Estimated by a model fitted to DFT

Formula  Method  Remark  Work of separation [J/m²]
tetragonal FePd (101)/rhombohedral AgScO2 (01-12) junction  ML-predicted r2SCAN+rVV10  this method failed a lab check: work of separation  1.4